Estimated by a model fitted to DFT

Within ML-r2SCAN+rVV10, R-3m RbPrSe2(10-11) on Fm-3m AgBr(100) is found to have a work of separation of 0.49 J/m². a film of CaMg2Bi2(0001) [P-3m1] on BaCu2S2(001) [Pnma] was studied in ML-r2SCAN+rVV10, where its work of separation equals 1.29 J/m².